Every entry in this file is a machine-learned estimate of what the listed functional would return, not a calculated or measured result. Some random noise has been added.

For reference, the ML-predicted HSE06 binding energy for a single Pd interstitial and Ag at a site normally held by Si side by side in Si (Fd-3m) (remark: all defects neutral) is 1.7 eV.
Using ML-predicted r2SCAN, we find that the relaxed work of separation (cost per unit area of detaching the film, with the impurity on the more favourable face) for Bi(0001) on BiOCl(001) (matlockite structure) with Cl impurities at 7.4e14 cm⁻² where the two meet (remark: not checked against measurements) is about 0.1 J/m².
For an extra Nb atom between lattice sites bound to a vacancy decorated with one Ga on adjacent substitutional sites in germanium (remark: all defects neutral), the incremental interstitial binding energy at the ML-predicted HSE06 level of theory is 2.61 eV.
The segregation energy per dopant atom for Ga at a site normally held by Si where Pt3In (relaxed from COD 9009698) meets Si(001) (remark: an idealized interface), according to ML-predicted r2SCAN, is -1.0 eV.
Entry for interstitial O at the interface that Si(001) forms with amorphous Y0.6B0.4O1.5 (remark: an idealized interface; a learned potential made the glass): ML-predicted r2SCAN bulk-to-interface segregation energy = -1.1 eV.
Here the bulk-to-interface transfer energy (dopant energy at the best interface site minus that in the semiconductor) for a substitutional C atom at the interface of HfGe (FeB type) on SiGe(001) (remark: an idealized interface) is given by ML-predicted r2SCAN as -1.4 eV.
System: rhombohedral perovskite-type LaAlO3(10-14) covered first with 9.9 atoms of H per square nanometre and then with W(110) (remark: not checked against measurements); functional: ML-predicted r2SCAN; relaxed interfacial work of separation: about 1.0 J/m².
Using ML-predicted HSE06, we find that the binding energy (drop in energy from two distant neutral defects to one neutral pair) for AlAs with vanadium occupying one Al site sitting right next to interstitial H is 1.4 eV.
Within ML-predicted HSE06, the defect-pair binding energy (all species neutral, positive for attraction) for substitutional Cd in the first coordination shell of one Zn atom in place of a host Ge atom in Ge comes to about 0.7 eV.
ML-predicted HSE06 | the Li-on-Si substitution and the Ni-on-Ge substitution in adjacent positions in the SiGe, ordered as zinc blende (the real alloy is random) lattice | binding energy (cost of moving the two defects far apart, all species neutral) | 1.0 eV
In this work, the dopant segregation energy (best interface site relative to the semiconductor interior, negative if the interface is preferred) for a substitutional C atom where Mo (bcc) meets Si(001) (remark: an idealized interface) at the ML-predicted r2SCAN level is -0.3 eV.
ML-predicted HSE06 predicts the neutral binding energy (referenced to the two isolated neutral defects, positive if pairing is favoured) for silicon containing a single Ni interstitial and the Ge_Si substitutional defect as nearest neighbours to be 0.3 eV.
Q: What is the ML-predicted r2SCAN dopant segregation energy (best interface site relative to the semiconductor interior, negative if the interface is preferred) for an interface between ScP and Si(001) containing a substitutional Al atom (remark: an idealized interface)? A: -1.7 eV.
This section concerns the NiAl(110)/Y-ended aluminium diboride-type YB2(11-21) boundary decorated with N impurities at 7.7e14 cm⁻² (remark: this method has passed no lab check, and failed one on pairs that react), whose relaxed film-substrate work of separation in ML-predicted r2SCAN+rVV10 is 0.6 J/m².
The predicted interface segregation energy (lowest-energy interface site minus semiconductor bulk site) for the W interstitial at the junction of AuCu and Si(001) (remark: an idealized interface), using ML-predicted r2SCAN, is -1.27 eV.
Applied to the Pb(111)/B-ended ZrB2(0001) (aluminium diboride structure) interface after the addition of a sheet density of 1.2e15 O atoms per cm² (remark: not checked against measurements), ML-predicted r2SCAN gives the work of separation (relaxed separated slabs minus the joined interface, per unit area, with the impurity on its preferred side) as 0.3 J/m2.
